Formula & Symmetry & Method & Estimated band gap E$_{g}$ [eV] \\
\hline
Mn2FePtN & P4/mmm & ML-r²SCAN & 0.0 \\